Surrogate-model predictions

## litharge-type SnO, Al_Sn-Be_i pair
estimated HSE06 results
binding energy of the pair in charge state +1: 0.98 eV

## 2H-AlN, vacant Al site and substitutional P on the Al site on neighbouring sites
estimated HSE06 results
remark: shallow levels aren't counted
transition level above valence band (+1/0): 1.68 eV

## HfZrO4 in Pc, nearest-neighbour pair of the Si-on-O substitution and the Be-on-Hf substitution, an ordered alloy
estimated HSE06 results
remark: shallow levels aren't counted
+2/0 charge-state transition energy above the VBM: 3.46 eV

## diamond cubic Si, complex of Sn at a Si site and Sr in place of one Si atom
ML-predicted HSE06 results
pair binding energy for a Fermi level at mid-gap: 0.4 eV

## alpha-quartz SiO2 in P3221, nearest-neighbour configuration of an extra F atom between lattice sites and the Y-on-Si substitution
ML-predicted HSE06 results
remark: shallow levels aren't counted
transition level above valence band (0/-1): 2.38 eV

## α-Al2O3, interstitial C next to interstitial Cu
estimated HSE06 results
complex binding energy with E_F at the conduction band's bottom: 0.97 eV

## monoclinic ZrO2, single Mo atom replacing Zr with a single As atom replacing O as its nearest neighbour
estimated HSE06 results
fixed-charge binding energy (q = -1): 0.64 eV

## rock-salt MgO, substitutional Sr on the Mg sublattice beside F substituting for O
ML-predicted HSE06 results
equilibrium binding energy at the conduction band's bottom: 0.61 eV

## Sc2O3 in Ia-3, migration of interstitial germanium, bixbyite, charge -2
ML-predicted HSE06 results
diffusion barrier: 1.39 eV

## ZB GaAs, single Ga atom replacing As with I substituting for As as its nearest neighbour
estimated HSE06 results
fixed-charge binding energy (q = +2): 0.22 eV

## TaN in P-6m2, vacancy-assisted Si on N sites (with V_N), WC-type
ML-estimated r2SCAN results
migration energy: 5.31 eV

## beta-Ga2O3, Ta_Ga-Zn_Ga pair
ML-HSE06 results
complex binding energy with E_F at the conduction band's bottom: 0.22 eV